Estimated by a model fitted to DFT

Within ML-predicted r²SCAN+rVV10, InSe(0001) (P-6m2) on a cubic GaP(110) substrate is found to have a work of separation of 0.2 J/m².
Within ML-predicted r²SCAN+rVV10, Hf(0001) on a Bi2O3(−101) substrate (remark: this method failed a lab check: a work of adhesion's change between two substrates) is found to have a work of separation of 3 J/m².
orthorhombic BaCu2Se2(101) on a tetragonal BaS3(100) substrate was studied in ML-predicted r²SCAN+rVV10, where its work of separation equals 1.1 J/m².
Within ML-predicted r²SCAN+rVV10, hexagonal Ru(10-11) on a tetragonal InGaP2(112) [zincblende (110)] substrate (remark: this method failed a lab check: work of separation) is found to have a work of separation of 3.3 J/m².
Within ML-predicted r²SCAN+rVV10, monoclinic MoO2(100) on a tetragonal Ta5Si3(101) substrate is found to have a work of separation of 2.9 J/m².
Within ML-predicted r²SCAN+rVV10, Mg(0001) on an ε-TaN-structured TaN(10−11) substrate (remark: this method has passed no lab check, and failed one on pairs that react) is found to have a work of separation of 2.1 J/m².
Within ML-predicted r²SCAN+rVV10, trigonal Ge3N4(10-10) on a cubic KH(100) substrate is found to have a work of separation of 1.6 J/m².
Tl(0001) on a WSi2(101) substrate was studied in ML-predicted r²SCAN+rVV10 (remark: this method has passed no lab check, and failed one on pairs that react), where its work of separation equals 1.4 J/m².